Surrogate-model predictions

θ-alumina in C2/m, (B_Al–V_Al) defect complex
functional: ML-HSE06
remark: shallow levels aren't counted
(2−/3−) thermodynamic transition level below the conduction band edge: 4.02 eV